Approximate values from a learned model for real and hypothetical materials (not calculations)

crystalline MoTcN$_{2}$ on a-Al$_{2}$O$_{3}$, interfacial oxygen 4.5 nm⁻²
functional: ML-DFT (r2SCAN)
remark: a learned potential made the glass; this method failed a lab check
effective work function of the metal on the dielectric: 5.42 eV

largely disordered La$_{3}$Ni on a-ZrO$_{2}$
functional: ML-DFT (r2SCAN)
remark: a learned potential made the glass; this method failed a lab check
effective work function of the metal on the dielectric: 3.54 eV

crystalline Nb$_{3}$AlN$_{4}$ on a-HfO$_{2}$
functional: ML-DFT (r2SCAN)
remark: a learned potential made the glass; this method failed a lab check
effective work function of the metal on the dielectric: 4.03 eV

IrPt on a-HfO$_{2}$
functional: ML-DFT (r2SCAN)
remark: a learned potential made the glass; this method failed a lab check
effective work function of the metal on the dielectric: 5.03 eV

Ca$_{3}$Ti on a-HfO$_{2}$, interfacial oxygen 4.5 nm⁻²
functional: ML-DFT (r2SCAN)
remark: a learned potential made the glass; this method failed a lab check
effective work function of the metal on the dielectric: 3.31 eV

Ta3Ni on amorphous SiO2
functional: ML-DFT (r2SCAN)
remark: a learned potential made the glass; this method failed a lab check
effective work function of the metal on the dielectric: 4.10 eV

Ni$_{3}$Hf on a-Al$_{2}$O$_{3}$
functional: ML-DFT (r2SCAN)
remark: a learned potential made the glass; this method failed a lab check
effective work function of the metal on the dielectric: 4.10 eV

largely disordered AlMg on a-Al$_{2}$O$_{3}$, interfacial oxygen 4.5 nm⁻²
functional: ML-DFT (r2SCAN)
remark: a learned potential made the glass; this method failed a lab check
effective work function of the metal on the dielectric: 3.14 eV

NbPt on a-HfO$_{2}$, interfacial oxygen 2 nm⁻²
functional: ML-DFT (r2SCAN)
remark: a learned potential made the glass; this method failed a lab check
effective work function of the metal on the dielectric: 4.21 eV

Rh3Sr on amorphous HfO2
functional: ML-DFT (r2SCAN)
remark: a learned potential made the glass; this method failed a lab check
effective work function of the metal on the dielectric: 3.62 eV

Re3Sb on amorphous Al2O3
functional: ML-DFT (r2SCAN)
remark: a learned potential made the glass; this method failed a lab check
effective work function of the metal on the dielectric: 4.59 eV

Pt$_{3}$Ir on a-HfO$_{2}$, interfacial oxygen 2 nm⁻²
functional: ML-DFT (r2SCAN)
remark: a learned potential made the glass; this method failed a lab check
effective work function of the metal on the dielectric: 5.50 eV